Estimated by a model fitted to DFT

{"compound": "film of Pt (111) on Ti2N (101) (anti-rutile structure)", "method": "estimated r2SCAN+rVV10", "remark": "this method has passed no lab check, and failed one on pairs that react", "ideal work of separation [J/m2]": 4.55}
{"compound": "P-3m1 SiTe2 (0001)/Pm-3m SrTl (110)", "method": "estimated r2SCAN+rVV10", "ideal work of separation [J/m2]": 1.34}